Surrogate-model predictions

According to ML-predicted HSE06, Mg on Zr's site next to W on Hf's site in Hf0.5Zr0.5O2 in hafnia's polar orthorhombic form, with Hf and Zr in alternate (001) planes (remark: shallow levels aren't counted) has a -5/-6 level, VBM-referenced of 5.56 eV.

At the ML-estimated HSE06 level, a pair made of a magnesium-for-silicon substitution and a vanadium interstitial defect in alpha-quartz SiO2 (#154) (remark: shallow levels aren't counted) shows an ε(0/+) − E_v of 3.41 eV.

At the surrogate HSE06 level, the Fe_Al-V_Al pair in corundum (Al2O3) shows a reaction energy gain for Fe_Al(0) + v_Al(-1) → Fe_Al–v_Al(-1) of 1.25 eV.

At the ML-HSE06 level, a potassium interstitial beside calcium in place of one indium atom in bixbyite In2O3 (Ia-3) shows a binding energy for E_F pinned at mid-gap of 0.59 eV.